Rough figures, taken from calculations and perturbed at random

According to approximate HSE, interstitial N next to interstitial N in monoclinic HfO2 (P21/c) (remark: N_i can rearrange into a lower defect) has an E_bind for (N_i–N_i)[-2] from N_i[-1] + N_i[-1] (isolated defects minus complex) of 1.76 eV.